{"compound": "SbPdF5", "space_group": "P-1", "method": "ML-r2SCAN+U", "elastic stiffness constant C12 [GPa]": 14}
{"compound": "GdIn₃₁O₄₈", "space_group": "P2, no. 3", "method": "ML-r2SCAN", "cohesive energy per atom [eV atom⁻¹]": 4.53}
{"compound": "AlAsMgO₅", "space_group": "P2₁/c, no. 14", "method": "ML-r2SCAN", "vibrational contribution to the free energy at 100 K [meV atom⁻¹]": 83.1}
{"compound": "francium fluoride", "space_group": "Pm-3m, no. 221", "method": "ML-r2SCAN+rVV10 shifted to the HSE06 gap", "direct optical absorption coefficient α at λ = 589 nm [per μm]": 0.0}
{"compound": "CuInSiS4", "space_group": "I-4", "system": "C on In's site", "method": "ML-HSE06", "remark": "further charges may be stable", "E_CBM - E(-/0) [eV]": 0.84}
{"compound": "LiBC", "space_group": "Cmce", "method": "ML-r2SCAN", "total infrared absorption intensity [km/mol]": 3217}
{"compound": "Ba₂O₈Sn₃", "space_group": "R-3m, no. 166", "method": "ML-r2SCAN", "electron-polaron mass m_pol [m0]": 0.48}
{"compound": "SrYAgTe2S", "space_group": "Cmcm", "system": "at 300 K", "method": "ML-r2SCAN", "lattice contribution to the thermal diffusivity [mm²/s]": 1.14}
{"compound": "AcSbTe₃", "space_group": "P2₁2₁2₁, no. 19", "method": "ML-r2SCAN+rVV10", "predicted change in band gap per unit volumetric strain [eV]": 2.96}
{"compound": "Be₃Se₈V₂", "space_group": "R-3m, no. 166", "method": "ML-r2SCAN+rVV10", "elastic stiffness constant C33 [GPa]": 52}
{"compound": "Cl₈Gd₃K₂Y", "space_group": "P-1, no. 2", "method": "ML-r2SCAN", "Young's modulus E [GPa]": 26.6}
{"compound": "S₄Sc₆Si", "space_group": "Cmcm, no. 63", "method": "ML-r2SCAN", "width of the photon-energy range with hyperbolic dispersion [eV]": 0.000}
{"compound": "Pt₄Si₂Sn₂YZn", "space_group": "I4mm, no. 107", "method": "ML-r2SCAN", "atomic volume [A^3/atom]": 19.0}
{"compound": "AlAs₄Ca₃Na₃", "space_group": "Pmm2, no. 25", "method": "ML-r2SCAN", "bandgap (r2SCAN, SOC not included) [eV]": 1.27}
{"compound": "Ca₂Ge₄Ni₃V", "space_group": "P-4m2, no. 115", "method": "ML-r2SCAN", "magnetization [T]": 0.012}
{"compound": "ScPd₃(111) deposited on B₆O(10-11)", "method": "ML-r2SCAN+rVV10", "interfacial dipole energy [eV]": -1.00}